Surrogate-model predictions

surrogate r²SCAN+rVV10 gives the Cu$_2$ZnSiS$_4$(010)/InN(0001)A interface a work of separation of 1 J/m². surrogate r²SCAN+rVV10 gives Fm-3m YH2(111) on Cmcm Fe3Al2Si4(001) a work of separation of 2.3 J/m². surrogate r²SCAN+rVV10 predicts that the Ag(111)/SrGeTeO$_6$(0001) interface (remark: this method failed a lab check: work of separation) has a work of separation of 0.4 J/m². surrogate r²SCAN+rVV10 gives the Rh(110)/KO(110) interface (remark: this method failed a lab check: work of separation) a work of separation of 1.4 J/m². surrogate r²SCAN+rVV10 gives the Zr$_5$Te$_4$(110)/Pd$_2$B(101) interface a work of separation of 1.9 J/m². surrogate r²SCAN+rVV10 predicts that Pm-3n V3Ge(110) on P-4m2 AlGaAs2(100) [zincblende (110)] (remark: this method failed a lab check: work of separation) has a work of separation of 3.4 J/m². surrogate r²SCAN+rVV10 predicts that Pm-3m TiTc(111) on Cmc21 K2Se3(110) (remark: this method failed a lab check: work of separation) has a work of separation of 3.1 J/m². surrogate r²SCAN+rVV10 gives the Y$_2$Ge$_2$O$_7$(001)/RuGe(100) interface a work of separation of 1.1 J/m². surrogate r²SCAN+rVV10 predicts that a CuPd(110) coating on YTaO$_4$(010) (remark: this method failed a lab check: a work of adhesion's change between two substrates) has a work of separation of 1 J/m². surrogate r²SCAN+rVV10 predicts that the TiW(111) [bcc (111)]/InGaZnO$_4$(11$\bar{2}$0) interface (remark: this method failed a lab check: work of separation) has a work of separation of 3.8 J/m². surrogate r²SCAN+rVV10 predicts that I4/mmm SrGa4(112) on Pm-3m YZn(100) has a work of separation of 2.1 J/m². surrogate r²SCAN+rVV10 predicts that the Pd$_7$Se$_4$(100)/GeAsSe(001) interface (remark: this method failed a lab check: work of separation) has a work of separation of 1 J/m². surrogate r²SCAN+rVV10 predicts that the Pt$_3$Si(110)/Fe(110) interface has a work of separation of 4.4 J/m². surrogate r²SCAN+rVV10 predicts that a Zr(0001) coating on LaAlO$_3$(10$\bar{1}$4) (remark: this method failed a lab check: a work of adhesion's change between two substrates) has a work of separation of 2.4 J/m². surrogate r²SCAN+rVV10 gives R-3m PtTe(0001) on F-43m GaAs(111)A (remark: this method failed a lab check: work of separation) a work of separation of 0.7 J/m². surrogate r²SCAN+rVV10 predicts that Pm-3m NbIr3(111) on P4/nmm LaSF(001) (remark: this method failed a lab check: work of separation) has a work of separation of 2 J/m². surrogate r²SCAN+rVV10 gives the NbGa$_3$(101)/Sr(10$\bar{1}$0) interface a work of separation of 2 J/m². surrogate r²SCAN+rVV10 predicts that the TmMg(100)/AgYTe$_2$(100) interface (remark: this method failed a lab check: work of separation) has a work of separation of 1.9 J/m². surrogate r²SCAN+rVV10 gives P-3m1 Ag2F(01-11) on Pm-3m ScAl3(110) a work of separation of 2.7 J/m². surrogate r²SCAN+rVV10 gives a Cu$_3$Au(111) coating on Pb-terminated PbTiO$_3$(100) (remark: this method failed a lab check: a work of adhesion's change between two substrates) a work of separation of 0.7 J/m². surrogate r²SCAN+rVV10 predicts that the Cu(100)/SiO$_2$(001) (I$\bar{4}$2d) interface (remark: this method failed a lab check: work of separation) has a work of separation of 1.6 J/m². surrogate r²SCAN+rVV10 gives the Nb$_2$Se(001)/KN$_3$(112) interface (remark: this method failed a lab check: work of separation) a work of separation of 0.6 J/m². surrogate r²SCAN+rVV10 predicts that a La(111) coating on Ni$_2$Si(101) (remark: this method has passed no lab check, and failed one on pairs that react) has a work of separation of 3.2 J/m². surrogate r²SCAN+rVV10 predicts that the YH$_2$(110)/rhombohedral LaAlO$_3$(10$\bar{1}$4) interface (remark: this method failed a lab check: work of separation) has a work of separation of 1.6 J/m².